Machine-learning estimates, not calculations

According to ML-estimated DFT (r2SCAN), interstitial nickel diffusion in 3C-carborundum (+1 charge state) has a migration barrier of 1.87 eV.
At the ML-predicted DFT (r2SCAN) level, Sr migration by the interstitial mechanism in AlAs (space group F-43m) (zinc-blende, charge +2) shows a migration barrier of 1.61 eV.
At the ML-DFT (r2SCAN) level, P migration by the interstitial mechanism in BeO (space group P63mc) (wurtzite, charge -1) shows a migration barrier of 1.62 eV.
At the ML-predicted hybrid DFT (HSE06) level, interstitial nitrogen diffusion in rutile stannic oxide (-1 charge state) shows a migration barrier of 1.59 eV.
According to ML-DFT (r2SCAN), Sb migration by the vacancy mechanism in ZnSe (space group F-43m) (zinc-blende, on Zn's site, paired with a vacancy of Zn, charge +1) has a migration barrier of 1.79 eV.
At the ML-hybrid DFT (HSE06) level, interstitial tin diffusion in zinc-blende ZnS (neutral) shows a migration barrier of 0.79 eV.
According to ML-DFT (r2SCAN), carbon-vacancy-assisted migration of carbon-site palladium in rock-salt titanium monocarbide has a migration barrier of 4.54 eV.
At the ML-predicted DFT (r2SCAN) level, interstitial phosphorus diffusion in rutile germanium oxide (+1 charge state) shows a migration barrier of 1.49 eV.
At the ML-predicted DFT (r2SCAN) level, zinc-vacancy-assisted migration of zinc-site tantalum in zinc-blende ZnTe (neutral) shows a migration barrier of 1.5 eV.
At the estimated DFT (r2SCAN) level, Pd migration by the interstitial mechanism in Cu2O (space group Pn-3m) (cuprite, charge +3) shows a migration barrier of 0.82 eV.
At the ML-DFT (r2SCAN) level, interstitial sodium diffusion in rock-salt magnesia (+1 charge state) shows a migration barrier of 1.07 eV.
At the ML-estimated DFT (r2SCAN) level, interstitial barium diffusion in ordered zinc-blende Si0.5Ge0.5 (+2 charge state) shows a migration barrier of 1.57 eV.
At the surrogate DFT (r2SCAN) level, interstitial calcium diffusion in garnet Y3Al5O12 (+2 charge state) shows a migration barrier of 0.89 eV.
According to ML-estimated hybrid DFT (HSE06), interstitial sulfur diffusion in β-trisilicon tetranitride (+2 charge state) has a migration barrier of 0.67 eV.
At the ML-estimated hybrid DFT (HSE06) level, interstitial tellurium diffusion in diamond-cubic carbon (neutral) shows a migration barrier of 5.99 eV.
According to estimated hybrid DFT (HSE06), N migration by the interstitial mechanism in Ga2O3 (space group C2/m) (β-phase, charge -1) has a migration barrier of 1.5 eV.
At the ML-predicted hybrid DFT (HSE06) level, interstitial titanium diffusion in wurtzite aluminium nitride (neutral) shows a migration barrier of 2.08 eV.
At the ML-DFT (r2SCAN) level, silicon-vacancy-assisted migration of silicon-site magnesium in diamond-cubic elemental silicon (-2 charge state) shows a migration barrier of 1.8 eV.
At the ML-DFT (r2SCAN) level, interstitial chlorine diffusion in bulk 2H-tungsten disulphide (-1 charge state) shows a migration barrier of 1.12 eV.
At the surrogate hybrid DFT (HSE06) level, W migration by the interstitial mechanism in MoS2 (space group P63/mmc) (bulk 2H, charge +6) shows a migration barrier of 1.63 eV.
According to ML-estimated hybrid DFT (HSE06), interstitial palladium diffusion in tetragonal zirconium oxide (+2 charge state) has a migration barrier of 2.02 eV.
At the surrogate DFT (r2SCAN) level, interstitial manganese diffusion in rhombohedral lanthanum aluminum oxide (+1 charge state) shows a migration barrier of 1.33 eV.
According to ML-hybrid DFT (HSE06), interstitial palladium diffusion in hexagonal lanthanum(III) oxide (+2 charge state) has a migration barrier of 1.52 eV.
At the surrogate hybrid DFT (HSE06) level, interstitial copper diffusion in bixbyite yttrium(III) oxide (+2 charge state) shows a migration barrier of 1.12 eV.